Machine-learning estimates for known or invented materials (not calculations):

Calculations on Mg on Ac's site in KAcS2 (space group Fd-3m) with ML-r2SCAN with HSE06 band edges (remark: further charges may be stable) yield a transition level above valence band (0/-1) of 0.98 eV.

With ML-DD-RSH-CAM, we obtain for P_Ga in GaP (space group F4̄3m, cubic) (remark: further charges may be stable) a transition level above valence band (0/-1) of 2.04 eV.

With ML-HSE06, we obtain for a vanadium self-interstitial in MnFeVO₅ (space group Pnma, orthorhombic) (remark: further charges may be stable) a transition level above valence band (0/-1) of 2.31 eV.

Calculations on N on S's site in IrPS (space group P213) with ML-HSE06 (remark: further charges may be stable) yield a transition level above valence band (0/-1) of 0.54 eV.

With ML-r2SCAN with HSE06 band edges, we obtain for Ag on Ga's site in CaGa2Se4 (space group Fddd) (remark: further charges may be stable) a transition level above valence band (0/-1) of 0.92 eV.

Calculations on Mg_Lu in LuY₃O₆ (space group C2, monoclinic) with ML-r2SCAN with HSE06 band edges (remark: further charges may be stable) yield a transition level above valence band (0/-1) of 1.13 eV.

Calculations on Va_O in C₉H₈ClNO₃ (space group P1̄, triclinic) with ML-HSE06 (remark: further charges may be stable) yield a transition level above valence band (0/-1) of 2.89 eV.

Calculations on Li on Cd's site in HgCd7Te8 (space group F-43m) with ML-r2SCAN+rVV10 with HSE06 band edges (remark: further charges may be stable) yield a transition level above valence band (0/-1) of 0.05 eV.

Calculations on Va_S in AgAlSnS₄ (space group I4̄, tetragonal) with ML-HSE06 (remark: further charges may be stable) yield a transition level above valence band (0/-1) of 2.29 eV.

With ML-HSE06, we obtain for Be on Al's site in AgMg2AlTe4 (space group I-42m) (remark: further charges may be stable) a transition level above valence band (0/-1) of 0.29 eV.

Calculations on Li on Zn's site in CuZn3InS5 (space group P1) with ML-HSE06 (remark: further charges may be stable) yield a transition level above valence band (0/-1) of 0.13 eV.

Calculations on Va_Ti in Ti₂Ni₂AlBi (space group I4̄2d, tetragonal) with ML-r2SCAN with HSE06 band edges (remark: further charges may be stable) yield a transition level above valence band (0/-1) of 0.29 eV.